Surrogate-model predictions

hexagonal CuAlO2(10-10) with a rhombohedral MoS2(0001) overlayer by ML-predicted r2SCAN+rVV10 => work of interfacial separation 0.38 J/m^2
rhombohedral NaYS2(0001) with a hexagonal Hf5Al3N(0001) overlayer by ML-predicted r2SCAN+rVV10 (remark: this method failed a lab check: work of separation) => work of interfacial separation 1.44 J/m^2
cubic SrMg(100) with a cubic LaPd3(111) overlayer by ML-predicted r2SCAN+rVV10 => work of interfacial separation 2.03 J/m^2
cubic LaNi2(100) with a cubic Nb3Pt(100) overlayer by ML-predicted r2SCAN+rVV10 => work of interfacial separation 4.04 J/m^2